compound; method; remark; result
amorphous As56Ga8S36; ML-hybrid DFT (HSE06); a learned potential made the glass; estimated gap without tail states 2.0 eV
amorphous As62Ca20La9Al9 oxynitride with 21% N; ML-hybrid DFT (HSE06); a learned potential made the glass; estimated gap with tail states 3.8 eV
Mg16.8Si16.4Al6.8O59.9 glass; ML-DFT (r2SCAN); a learned potential made the glass; estimated gap with tail states 4.2 eV
(Si0.69Ti0.31)O2 glass; ML-DFT (r2SCAN); a learned potential made the glass; estimated gap with tail states 3.5 eV
arsenic-selenium glass (22 at.% As and 78 at.% Se); ML-hybrid DFT (HSE06); a learned potential made the glass; estimated gap without tail states 2.2 eV
Si22.8La12.1Y3O49.7N12.4 glass; ML-DFT (r2SCAN); a learned potential made the glass; estimated gap with tail states 3.6 eV
amorphous Si45Mg25Al19Ti11 oxide; ML-DFT (r2SCAN); a learned potential made the glass; estimated gap with tail states 3.3 eV
amorphous Ge92Y8 oxynitride with 36% N; ML-DFT (r2SCAN); a learned potential made the glass; estimated gap with tail states 2.6 eV
(Sc0.92Ga0.08)2O3 glass; ML-DFT (r2SCAN); a learned potential made the glass; estimated gap with tail states 3.9 eV
amorphous Al56Y32Si12 oxide; ML-DFT (r2SCAN); a learned potential made the glass; estimated gap with tail states 4.3 eV
silicon-arsenic-sulfur glass (25 at.% Si, 47 at.% As and 28 at.% S); ML-r2SCAN+D3; a learned potential made the glass; estimated gap without tail states 1.8 eV
La22.6Si17.8O39.9N19.7 glass; ML-DFT (r2SCAN); a learned potential made the glass; estimated gap with tail states 3.1 eV